Estimates for ideal, clean interfaces

Pnma SrRuO3(010) on Fm-3m AgBr(100) was studied in ML-estimated r2SCAN+rVV10 (remark: this method failed a lab check: work of separation), where its W_sep equals 1.2 J/m2. Within ML-estimated r2SCAN+rVV10, Cmcm LaRh(001) on F-43m InP(110) (remark: this method failed a lab check: work of separation) is found to have a W_sep of 2.1 J/m2. Pbcn MgNb2O6(100) on Pca21 ZrO2(210) was studied in ML-estimated r2SCAN+rVV10, where its W_sep equals 2.1 J/m2. F-43m NiMnSb(111) on I41/amd ThCl4(100) was studied in ML-estimated r2SCAN+rVV10 (remark: this method failed a lab check: work of separation), where its W_sep equals 0.5 J/m2.